Estimates, from a fitted model

ML-estimated bandgap [electron-volts]
NaFe0.25In0.75I4O12: 2.89
BaAgGaSe3 (Pnma, orthorhombic): 2.07
Ga0.796In0.204As0.2Sb0.8: 0.55
As0.98P0.02: 0.66
Cd0.99Hg0.01Al2Se4: 3.00
La(CuSe)3: 1.07
Ba2V2Zn0.4Mg0.6O8: 3.19
Cd0.98Hg0.02Te: 1.37
P63mc CdSe0.86S0.14: 1.77
Ga4Ag2GeSe9: 1.90
V2.55P0.45As2O9: 1.36
Br6Rb2Se: 2.05
Tl0.85In0.9Sn0.15Se2: 1.67
KH2(BrO3)3: 5.19
In0.31Ga0.69P: 2.16
AlBr3H12O6: 5.62
TbSI: 3.37
Zn2AgInSe4: 1.42
Sn3P4: 0.87
Zn0.13Mg0.87Ga2O4: 5.29
YOBr0.79I0.21: 5.13
RbHgBi0.1Sb0.9Se3: 1.58
Sn1.7Zn0.3O3: 2.95
Cu2GeSe1.93S1.07: 1.17